Rough figures, taken from calculations and perturbed at random.

For K solute in Ru at 400 K, the grain boundary segregation energy for the lowest-energy site expected from approximate DFT-r2SCAN is about -2.2 eV.
When Zn solute in W at 750 K is treated with approximate DFT-r2SCAN, the grain boundary segregation energy for the lowest-energy site is -0.9 eV.
Note that the approximate DFT-r2SCAN grain boundary segregation energy for the lowest-energy site for Br solute in Al at 550 K is about -2.0 eV.
Checked the approximate DFT-r2SCAN grain boundary segregation energy for the lowest-energy site for As solute in Co at 900 K and got about -1.06 eV.
For S in W at 750 K, the grain boundary segregation energy for the lowest-energy site expected from approximate DFT-r2SCAN is -3.68 eV.
Next is Ge solute in Au at 650 K, where approximate DFT-r2SCAN puts the grain boundary segregation energy for the lowest-energy site at -0.21 eV.
